| Compound | Symmetry | Case | Functional | Remark | Result |
|---|---|---|---|---|---|
| orthorhombic Mn2BaPN | #63 | H_i center | ML-r2SCAN with HSE06 band edges | further charges may be stable | (+/0) charge transition level above the VBM 0.95 eV |
| NiAl (110) coating on MoN-terminated MoN (11−20) | - | - | ML-r2SCAN+rVV10 | this method failed a lab check | interfacial work of separation 3.05 J/m2 |
| P63/mmc Ta4AlC3(0001) on C2/m Ga2O3(100) | - | - | ML-r2SCAN+rVV10 with HSE06 band edges | this method failed a lab check | φBn -0.03 eV |
| V2CuH | I4/mcm | (112) surface | ML-r2SCAN | - | work function 4.01 eV |
| monoclinic GePtSi2 | #11 | - | ML-PBEsol+SOC | - | ρ(300 K) 31.1 μΩ cm |
| tetragonal RuSiO6 | #113 | (101) face | ML-r2SCAN+rVV10 | - | ionization potential 7.90 eV |
| rhombohedral GaCu4Te5 | #160 | - | ML-r2SCAN+rVV10 | - | ωp 3.32 eV |
| tetragonal Sc3MoZr2 | #115 | (001) face | ML-RPBE | - | RPBE-calculated nitrogen adsorption energy ΔE_N* -3.09 eV |
| Rb3YI2Br4 | C2 | - | ML-r2SCAN | - | shear modulus G 4.76 GPa |
| orthorhombic Zr2CaO5 | #63 | neutral V_O center, under oxygen-rich conditions | ML-r2SCAN | - | formation energy 6.69 eV |
| triclinic TiAgAl14CsS2 | #1 | (011) face | ML-r2SCAN | - | r2SCAN Ead(OOH) 2.33 eV |
| monoclinic Al7Dy2CsTe3S12 | #11 | - | ML-r2SCAN | - | bulk modulus B 28.2 GPa |
| tetragonal RhRu7 | #139 | (110) face | ML-r2SCAN | - | surface energy per unit area 3.05 J/m2 |
| 1L-antimonene in contact with Ru (0001) | - | - | ML-r2SCAN+rVV10 | - | unrelaxed interfacial cleavage energy 1.94 J/m2 |
| amorphous TiO2 on InGaSb2 | - | - | ML-r2SCAN with hybrid band edges | a learned potential made the glass; this method failed a lab check | CBO (insulator relative to the semiconductor) 1.38 eV |
| RuAl (110) on top of InSe (0001) (P63/mmc) | - | - | ML-r2SCAN+rVV10 | this method failed a lab check | interfacial work of separation 1.07 J/m2 |
| hexagonal InZnMg6Sb | #189 | - | ML-r2SCAN | - | ωp 4.20 eV |
| interface between crystalline Ti3Ru and amorphous ZrO2, with 4.5 O/nm² at the interface | - | - | ML-r2SCAN | a learned potential made the glass | work of separation with slabs frozen at the interface geometry 4.41 J/m2 |
| Ti (10-10) on top of ZnSe (110) | - | - | ML-r2SCAN+rVV10 | this method failed a lab check | interfacial work of separation 2.34 J/m2 |
| rhombohedral Co3B7O13I | #161 | - | ML-r2SCAN+U | - | hole effective mass mp* 10.0 m_e |
| orthorhombic BaTa2O6 (barium metatantalate) | #20 | (310) face, from the bulk band edges | ML-r2SCAN | - | ionization potential 6.78 eV |
| ZnPdSeO6 | P-31c | - | ML-r2SCAN+rVV10 | - | hole effective mass mp* 3.3 m_e |
| a-TaZrBiOx (Ta:Zr:Bi = 85:12:3) | - | - | ML-r2SCAN+rVV10 | a learned potential made the glass | E 94 GPa |
| amorphous S56La26Sr18 oxynitride with 8% N | - | - | ML-r2SCAN | a learned potential made the glass | energy of formation (E_form) -2.67 eV/atom |
| Sc4NiZnGa2 | R-3m | - | ML-r2SCAN | - | shear modulus G 50 GPa |
| trigonal Mg5LaSb4 | #164 | (0001) face | an ML model of the study of adsorption in HSE06 (starting from r2SCAN's structures) | - | energy of adsorption of CO from the Heyd–Scuseria–Ernzerhof (HSE06) functional -0.47 eV |
| orthorhombic Mg2SrTe3 | #62 | V_Te center | ML-DD-RSH-CAM | further charges may be stable | (+/0) charge transition level above the VBM 1.82 eV |
| Tl2S3 | Pnma | (001) surface, from the bulk band edges | ML-r2SCAN+rVV10 | - | ionization potential 4.65 eV |
| rhombohedral Hf4ZnC2Bi2 | #160 | - | ML-r2SCAN | - | shear modulus G 39.9 GPa |
| Ba3P2O8 (01-15)/MgMoN2 (10-12) junction | - | - | ML-r2SCAN+rVV10 with HSE06 band edges | - | VBO (film relative to the substrate) -4.21 eV |
| Cu6Sn5 (110) on top of cubic La (100) | - | - | ML-r2SCAN+rVV10 | this method failed a lab check | interfacial work of separation 2.43 J/m2 |
| triclinic InMgCuTe3 | #1 | - | ML-r2SCAN+rVV10 | - | r2SCAN-BTE orientationally averaged lattice thermal conductivity at 300 K in the isotopically pure limit 6.0 W/m·K |